Wherever a method is named below, the value is a machine-learned estimate of what it would give, not a calculation or measurement. Some random noise has been added.

If ML-r2SCAN is used for W at an interstitial site sitting between the BaSi6 film and the Si(001) surface (remark: an idealized interface), the resulting segregation energy (energy change on moving the dopant from inside the semiconductor to its most stable interface site) is -1.2 eV.
The ML-r2SCAN result for the segregation energy (final minus initial energy as the dopant leaves the semiconductor interior for the best interface site) of a substitutional Se atom at the interface between Zr5Si3 and Ge(110) (remark: an idealized interface) is -2.93 eV.
For the bulk-to-interface segregation energy of Al at an interstitial site at the interface between Ir and Si(110) (remark: an idealized interface), ML-r2SCAN yields about -3.5 eV.
ML-r2SCAN | one Cr atom in an interstitial position located at the Si(110)/ScGe boundary (remark: an idealized interface) | dopant segregation energy (best interface site relative to the semiconductor interior, negative if the interface is preferred) | about -1.5 eV
